Estimated by a model fitted to DFT

Compound & Functional & Remark & Work of separation per unit area [J m-2] \\
\hline
V$_{6}$Si$_{5}$(011)/Ni$_{2}$Si(101) interface & ML-estimated r2SCAN+rVV10 & - & 3.9 \\
Nb(110)/ZnGeAs$_{2}$(101) interface & ML-estimated r2SCAN+rVV10 & this method failed a lab check: work of separation & 2.64 \\
NiSb(10-11)/PbF$_{2}$(111) interface & ML-estimated r2SCAN+rVV10 & this method failed a lab check: work of separation & 0.79 \\
Ni$_{3}$S$_{2}$(10-11)/Ge(100) interface & ML-estimated r2SCAN+rVV10 & this method failed a lab check: work of separation & 1.6 \\
Pnnm RuP2(010) on Pmmm KAuO2(001) & ML-estimated r2SCAN+rVV10 & - & 0.33 \\
Ta$_{2}$Te$_{3}$(20-1)/ZrNi$_{3}$(0001) interface & ML-estimated r2SCAN+rVV10 & - & 1.44 \\
LaS(100)/Ti$_{3}$AlC(100) interface & ML-estimated r2SCAN+rVV10 & - & 2.06 \\
Fd-3m HfW2(111) on Fm-3m ScAs(100) & ML-estimated r2SCAN+rVV10 & - & 2.99 \\
TbHg(100)/Cu$_{3}$TaTe$_{4}$(100) interface & ML-estimated r2SCAN+rVV10 & this method failed a lab check: work of separation & 1.92 \\
P6/mmm LaGa2(0001) on P63mc ZnS(10-10) & ML-estimated r2SCAN+rVV10 & this method failed a lab check: work of separation & 1.78 \\
P63/mmc Ru2B3(10-11) on I41/amd Sn(101) & ML-estimated r2SCAN+rVV10 & - & 2.44 \\
Ti$_{3}$AlC(100)/rhombohedral CuAlO$_{2}$(01-12) interface & ML-estimated r2SCAN+rVV10 & this method failed a lab check: work of separation & 2.1 \\